Estimates for ideal, clean interfaces

We ran surrogate r²SCAN+rVV10 on CoPt(101) [P4/mmm] on a BeO(11-20) [P63mc] substrate (remark: this method failed a lab check: work of separation) and found that its W_sep is 0.7 J m-2.